A fitted model's guesses for real and hypothetical materials (not first-principles results)

1. KScMo2O8 (C2/c, No. 15): ML-r²SCAN with spin–orbit coupling band gap Eg including spin-orbit coupling (r2SCAN) 3.83 eV